Machine-learning estimates for real and hypothetical materials (not first-principles results).

Ga$_3$Lu$_2$B$_5$Te$_{15}$ [P$\bar{4}$m2] by ML-DFT (r2SCAN) -> lattice contribution to the thermal conductivity at 300 K (directional average, single isotope per element, r2SCAN + BTE) 1.47 W m⁻¹ K⁻¹
Ti$_2$La$_{10}$Sr$_2$O$_{21}$ [P$\bar{1}$] by ML-DFT (r2SCAN) -> lattice contribution to the thermal conductivity at 300 K (directional average, single isotope per element, r2SCAN + BTE) 2.44 W m⁻¹ K⁻¹
LiKPo$_2$O$_5$ [P2$_1$], at a temperature of 300 K by ML-DFT (r2SCAN) -> lattice thermal conductivity κ$_l$ in the absence of isotopic disorder 1.15 W m⁻¹ K⁻¹
Ba7GdAlZrTi6O24 [R3m], temperature: 300 by ML-DFT (r2SCAN) -> lattice contribution to the thermal conductivity at 300 K (directional average, single isotope per element, r2SCAN + BTE) 2.79 W m⁻¹ K⁻¹
LiSc4AlSe8 [F-43m], at 300 K by ML-DFT (r2SCAN) -> lattice thermal conductivity κ$_l$ in the absence of isotopic disorder 5.5 W m⁻¹ K⁻¹
InTeO$_3$Br [P2$_1$/c], at a temperature of 300 K by ML-r²SCAN+rVV10 -> lattice thermal conductivity κ$_l$ in the absence of isotopic disorder 3.06 W m⁻¹ K⁻¹
CdBeTeSe [R3m], at a temperature of 300 K by ML-r²SCAN+rVV10 -> lattice thermal conductivity κ$_l$ in the absence of isotopic disorder 10.0 W m⁻¹ K⁻¹
GaTlNa₆Sb₄ [P2₁/m, monoclinic], temperature: 300 by ML-DFT (r2SCAN) -> lattice contribution to the thermal conductivity at 300 K (directional average, single isotope per element, r2SCAN + BTE) 0.46 W m⁻¹ K⁻¹
C$_4$H$_5$LiO$_2$ [C2/c], at a temperature of 300 K by ML-DFT (r2SCAN) -> lattice thermal conductivity κ$_l$ in the absence of isotopic disorder 2.13 W m⁻¹ K⁻¹
CsZr$_4$O$_{16}$As$_3$ [P$\bar{4}$2m], at a temperature of 300 K by ML-DFT (r2SCAN) -> lattice thermal conductivity κ$_l$ in the absence of isotopic disorder 1.79 W m⁻¹ K⁻¹
BeMgSe$_2$ [Pmn2$_1$], at a temperature of 300 K by ML-r²SCAN+rVV10 -> lattice thermal conductivity κ$_l$ in the absence of isotopic disorder 20.1 W m⁻¹ K⁻¹
CaRb$_2$O$_2$ [I$\bar{4}$2d], at a temperature of 300 K by ML-DFT (r2SCAN) -> lattice thermal conductivity κ$_l$ in the absence of isotopic disorder 1.43 W m⁻¹ K⁻¹
CdMn2O5 [Pbam], at 300 K by ML-r²SCAN+U -> lattice thermal conductivity κ$_l$ in the absence of isotopic disorder 8.6 W m⁻¹ K⁻¹
ScSm₃O₆ [Cmc2₁, orthorhombic] by ML-DFT (r2SCAN) -> lattice contribution to the thermal conductivity at 300 K (directional average, single isotope per element, r2SCAN + BTE) 4.3 W m⁻¹ K⁻¹
BeMg$_2$GeB$_{12}$ [Cmce], at a temperature of 300 K by ML-DFT (r2SCAN) -> lattice thermal conductivity κ$_l$ in the absence of isotopic disorder 13.1 W m⁻¹ K⁻¹
InAuTi [F$\bar{4}$3m], at a temperature of 300 K by ML-DFT (r2SCAN) -> lattice thermal conductivity κ$_l$ in the absence of isotopic disorder 12.8 W m⁻¹ K⁻¹
Sr$_2$BrClF$_2$ [Pm], at a temperature of 300 K by ML-DFT (r2SCAN) -> lattice thermal conductivity κ$_l$ in the absence of isotopic disorder 2.19 W m⁻¹ K⁻¹
Ca8N4S [F-43m], at 300 K by ML-DFT (r2SCAN) -> lattice thermal conductivity κ$_l$ in the absence of isotopic disorder 3.6 W m⁻¹ K⁻¹
BeMgB$_2$S$_2$N$_2$ [P$\bar{1}$], temperature: 300 by ML-DFT (r2SCAN) -> lattice contribution to the thermal conductivity at 300 K (directional average, single isotope per element, r2SCAN + BTE) 27.1 W m⁻¹ K⁻¹
Na$_2$GeS$_3$ [P$\bar{1}$] by ML-r²SCAN+rVV10 -> lattice contribution to the thermal conductivity at 300 K (directional average, single isotope per element, r2SCAN + BTE) 1.00 W m⁻¹ K⁻¹
KCsTe$_5$ [Cm], at a temperature of 300 K by ML-r²SCAN+rVV10 -> lattice thermal conductivity κ$_l$ in the absence of isotopic disorder 0.46 W m⁻¹ K⁻¹
AuBiO$_3$ [Pbcm], at a temperature of 300 K by ML-DFT (r2SCAN) -> lattice thermal conductivity κ$_l$ in the absence of isotopic disorder 2.12 W m⁻¹ K⁻¹
ZnAg$_2$SiTe$_3$S [Cm] by ML-r²SCAN+rVV10 -> lattice contribution to the thermal conductivity at 300 K (directional average, single isotope per element, r2SCAN + BTE) 0.84 W m⁻¹ K⁻¹
FeSbO$_4$ [P2$_1$/c], temperature: 300 by ML-DFT (r2SCAN) -> lattice contribution to the thermal conductivity at 300 K (directional average, single isotope per element, r2SCAN + BTE) 20.0 W m⁻¹ K⁻¹